Approximate values from a learned model for real and hypothetical materials (not first-principles results)

Calculations on CsGd2CuOS3 in Cmcm, No. 63 with ML-r²SCAN+rVV10 yield a predicted min. direct gap of 1.61 eV.
Calculations on Mg2Mn7Cu2NiO16 in P1, No. 1 with ML-r²SCAN+U yield a predicted min. direct gap of 0.66 eV.
With ML-r²SCAN+rVV10, we obtain for BiPuSbO5 in P2_1/c, No. 14 a predicted min. direct gap of 0.93 eV.
Calculations on KNaS in P4/nmm, No. 129 with ML-r2SCAN yield a predicted min. direct gap of 3.19 eV.
With ML-r²SCAN+rVV10, we obtain for B3SbSe6 in P-1 a predicted min. direct gap of 1.97 eV.
Calculations on C30H24Cl2CuN4Mo2 in P-1, No. 2 with ML-HSE06 yield a predicted min. direct gap of 2.41 eV.
Calculations on C9H20Br5N in I-4, No. 82 with ML-r²SCAN+rVV10 yield a predicted min. direct gap of 2.92 eV.
With ML-HSE06, we obtain for Li7N2H in R-3m, No. 166 a predicted min. direct gap of 2.64 eV.
Calculations on CsNaLiCl3 in Cmcm, No. 63 with ML-HSE06 yield a predicted min. direct gap of 6.61 eV.
Calculations on As6O6S2 in P-1, No. 2 with ML-r2SCAN yield a predicted min. direct gap of 2.16 eV.
With ML-r²SCAN+U, we obtain for V3N5 in Cmc2_1, No. 36 a predicted min. direct gap of 0.90 eV.
Calculations on Be4PoSe3 in Pmn21 with ML-HSE06 yield a predicted min. direct gap of 3.05 eV.
Calculations on K4Mg(CN2)3 in Immm, No. 71 with ML-HSE06 yield a predicted min. direct gap of 4.77 eV.
Calculations on PtPo7O16 in Pccm, No. 49 with ML-r2SCAN yield a predicted min. direct gap of 1.78 eV.
With ML-HSE06, we obtain for Ba2ScHgO4 in P4/mmm, No. 123 a predicted min. direct gap of 2.01 eV.
Calculations on LuScCu2Bi4Se10 in C2/m, No. 12 with ML-r²SCAN+rVV10 yield a predicted min. direct gap of 0.83 eV.
Calculations on Cu2Ge3F15 in P2_13, No. 198 with ML-HSE06 yield a predicted min. direct gap of 2.25 eV.
Calculations on NaCaPS4 in P2_1/m, No. 11 with ML-HSE06 yield a predicted min. direct gap of 3.61 eV.
With ML-HSE06, we obtain for KNa2TlF6 in R3, No. 146 a predicted min. direct gap of 5.58 eV.
Calculations on Si8AsC8Ga in P2/c, No. 13 with ML-r²SCAN+rVV10 yield a predicted min. direct gap of 1.53 eV.
Calculations on Cs3InSb2 in Ibam, No. 72 with ML-r²SCAN+rVV10 yield a predicted min. direct gap of 1.07 eV.
With ML-HSE06, we obtain for Cs2LiSb in Fm-3m, No. 225 a predicted min. direct gap of 1.78 eV.
Calculations on K4InCl5 in I4 with ML-HSE06 yield a predicted min. direct gap of 4.25 eV.
With ML-HSE06, we obtain for La2TbTiO6 in Pmn2_1, No. 31 (remark: 4f levels left out) a predicted min. direct gap of 2.28 eV.
With ML-HSEsol, we obtain for SnCa(O2)2 in P2_1/c, No. 14 a predicted min. direct gap of 4.36 eV.
Calculations on Ti2MnTcO7 in P-1, No. 2 with ML-GW (G0W0@r²SCAN) yield a predicted min. direct gap of 1.28 eV.
With ML-HSE06, we obtain for Sr22HfH26N6O11 in C2, No. 5 a predicted min. direct gap of 3.06 eV.
With ML-r²SCAN+rVV10, we obtain for SrCu2Sb2Se6 in C2 a predicted min. direct gap of 0.76 eV.
With ML-r²SCAN+rVV10, we obtain for C9H10N2O5 in P-1, No. 2 a predicted min. direct gap of 2.81 eV.
Calculations on ordered DyI1.5Cl1.5 in Cm, No. 8 with ML-HSE06 (remark: 4f levels left out) yield a predicted min. direct gap of 4.01 eV.
With ML-r²SCAN+U, we obtain for Mn5SbO8 in P-1, No. 2 a predicted min. direct gap of 1.14 eV.
With ML-r2SCAN, we obtain for LaEr(AlO3)2 in Pmm2, No. 25 (remark: 4f levels left out) a predicted min. direct gap of 5.31 eV.